Estimates, from a fitted model

Columns: ML-estimated low-frequency dielectric constant; ML-estimated enthalpy of formation from the elements [eV/atom]
P3H5O10: 4.7 -1.84
Sr4PrB3O10: 11 -3.22
YSnSbO6: 12 -2.47
K3PrP2O8: 10 -2.92
CsBiO2 (C2/c): 13 -1.44
Zr0.83Ge0.17O2: 22 -3.49
CuBi1.8Fe0.2O4: 22 -1.21
BaAl4Si5O17: 6.3 -3.33
CoI3: 6.5 -0.26
Ba4ErB3O10: 12 -3.22
Li2Ni3O4: 12 -1.57
calcium bromide iodide: 6.6 -2.10
Nd4Ge3S3O9: 14 -2.69
ScFe2RuO6 (R3): 21 -2.06
YTiSbO6: 18 -2.89
In0.93B0.07N: 13 -0.12
K2CaV4O12: 9 -2.55
Fe5Ge4H2O14: 10 -1.69
MnPNO2 (I4/mcm): 10 -1.83
Ti0.25Zr0.245Mo0.005Hf0.25Sn0.25O2: 28 -3.16
MgTiNb2O8: 25 -3.06
EuBeLa2O5: 26 -3.52
Ga2CoS4: 10 -0.85
Ba4Ti3O10: 51 -3.38